Surrogate-model predictions

formula	space group	case	theory	migration barrier [eV]
SiC	P6_3mc	K–vacancy pair moving on the Si sublattice, 4H, -2 charge state	ML-predicted HSE06	3.86